Estimates from a network trained on simulations for known or invented materials

- SrPd2As2 (I4/mmm), (102) surface: ML-DFT-r2SCAN WF 3.64 eV